Calculated results with some random noise added

Calculations on Beᵢ diffusion in SnO₂ (tin dioxide) (#136) (rutile, q = +2) with approximate DFT-HSE06 yield a migration barrier height along [0 0 1] of 0.49 eV.
With approximate DFT-HSE06, we obtain for the point defect Ta_Hf in HfZrO₄ (HZO) (#7) (ordered alloy) an acceptor ionization energy (0/−) of 5.72 eV.
With approximate DFT-r2SCAN, we obtain for the tellurium–vacancy pair moving on the arsenic sublattice in AlAs (aluminum arsenide) (#216) (zinc-blende, q = 0) an energy barrier for three-dimensional migration of 2.12 eV.
With approximate DFT-HSE06, we obtain for C_Al-Ge_Al in alpha-alumina (#167) (remark: C_Al–Ge_Al(-3) has rearranged away from the named sites; the host may rearrange around C_Al–Ge_Al(-3); C_Al–Ge_Al(-4) can rearrange into a lower defect; C_Al–Ge_Al(-4) has rearranged away from the named sites; the host may rearrange around C_Al–Ge_Al(-4); C_Al–Ge_Al(-4) may not be converged) a trap level E_t − E_v (3−/4−) of 7.24 eV.
Calculations on Al_Ga-Mn_Ga in wurtzite gallium nitride (#186) with approximate DFT-HSE06 yield an E_b for (Al_Ga-Mn_Ga)[2+] from Al_Ga[0] + Mn_Ga[2+] (positive = bound) of 0.17 eV.
With approximate DFT-HSE06, we obtain for Se_As-Sn_Ga in zinc-blende gallium arsenide an E_b for (Se_As-Sn_Ga)[2+] from Se_As[+] + Sn_Ga[+] (positive = bound) of -0.39 eV.
With approximate DFT-HSE06, we obtain for C_Si-V_Si in β-silicon nitride (remark: the host may rearrange around C_Si–v_Si(-1); C_Si–v_Si can rearrange into a lower defect; v_Si can rearrange into a lower defect) an E_b for (C_Si-V_Si)[−] from C_Si[0] + V_Si[−] (positive = bound) of 2.04 eV.
With approximate DFT-HSE06, we obtain for Nb_W-P_Se in 2H-tungsten diselenide (#194) an E_b for neutral pair from neutral constituents (positive = bound) of -0.17 eV.
Calculations on S_O-Cuᵢ in alpha-quartz silica with approximate DFT-HSE06 (remark: S_O–Cu_i(+2) is lower with its parts further apart) yield an E_b for (S_O-Cuᵢ)[2+] from S_O[+] + Cuᵢ[+] (positive = bound) of 0.32 eV.
Calculations on the point defect Ag_Zn in zinc-blende ZnS (#216) with approximate DFT-HSE06 yield a trap level E_t − E_v (+/0) of -0.04 eV.
With approximate DFT-HSE06, we obtain for Mg_Sc-V_O in bixbyite scandium oxide an E_b for neutral pair from neutral constituents (positive = bound) of 3.82 eV.
Calculations on N_O-Si_Ge in quartz-type germanium dioxide with approximate DFT-HSE06 yield a trap level E_t − E_v (+/0) of 1.82 eV.
With approximate DFT-r2SCAN, we obtain for Sᵢ diffusion in BN (boron nitride) (#194) (hexagonal, q = 0) a migration barrier in the (0 0 1) plane of 0.25 eV.
Calculations on Fᵢ-Fᵢ in diamond cubic silicon (#227) with approximate DFT-HSE06 yield an E_b for (Fᵢ-Fᵢ)[2+] from Fᵢ[+] + Fᵢ[+] (positive = bound) of -0.22 eV.
With approximate DFT-HSE06, we obtain for Ga on Sn's site next to Ga on Sn's site in α-SnO (P4/nmm) an E_b for Fermi level in the middle of the gap (positive = bound) of 0.09 eV.
Calculations on Al_C-Ge_C in C (carbon) (#227) with approximate DFT-HSE06 yield an E_b for (Al_C-Ge_C)[−] from Al_C[−] + Ge_C[0] (positive = bound) of -2.93 eV.